# Output of a DFT surrogate (not simulated directly)

Ca₇Y₂HfThO₁₄ (Cm, #8) by ML-r2SCAN meta-GGA -> band gap E_g neglecting spin-orbit coupling (r2SCAN) 4.30 eV
C₁₂H₁₉N₃O₄ (Pc, #7) by ML-r2SCAN meta-GGA -> band gap E_g neglecting spin-orbit coupling (r2SCAN) 2.55 eV
MgBaSnO₄ (I4̄2m, #121) by ML-r2SCAN meta-GGA -> band gap E_g neglecting spin-orbit coupling (r2SCAN) 3.18 eV
Ag₄(SeO₄)Te (P2₁3, #198) by ML-r2SCAN meta-GGA -> band gap E_g neglecting spin-orbit coupling (r2SCAN) 0.90 eV
Ba₂BiGa₁₁O₂₀ (Cm, #8) by ML-r2SCAN meta-GGA -> band gap E_g neglecting spin-orbit coupling (r2SCAN) 3.96 eV
Rb₂NaLi₃O₃ (P1̄, #2) by ML-r2SCAN meta-GGA -> band gap E_g neglecting spin-orbit coupling (r2SCAN) 3.29 eV
C₈H₈Cl₃N₃O₄Se₂ (P1̄, #2) by ML-r2SCAN meta-GGA -> band gap E_g neglecting spin-orbit coupling (r2SCAN) 2.60 eV
C₁₂H₁₂O₂ (P2₁/c, #14) by ML-r2SCAN meta-GGA -> band gap E_g neglecting spin-orbit coupling (r2SCAN) 2.91 eV
C11H11BrN4Se2 (Cc) by ML-r2SCAN meta-GGA -> band gap E_g neglecting spin-orbit coupling (r2SCAN) 2.38 eV
Sr₂ZnF₆ (P2₁/c, #14) by ML-r2SCAN meta-GGA -> band gap E_g neglecting spin-orbit coupling (r2SCAN) 6.13 eV
C₄H₁₄Ga₂N₂S₅ (C2/c, #15) by ML-r2SCAN meta-GGA -> band gap E_g neglecting spin-orbit coupling (r2SCAN) 3.27 eV
SbO(PO₄) (Fddd, #70) by ML-r2SCAN meta-GGA -> band gap E_g neglecting spin-orbit coupling (r2SCAN) 3.29 eV